Values estimated by a neural network for materials that may not exist (not first-principles results).

Formula & Symmetry & Case & Functional & Predicted gap at face [eV] \\
\hline
(10$\bar{1}$2) Hf1 Mo1 O6 Ta1 surface & P$\bar{3}$1c & - & ML-r2SCAN+U & 1.90 \\
LaTiW2O8 & P-1 & (100) surface & ML-r2SCAN+U & 1.38 \\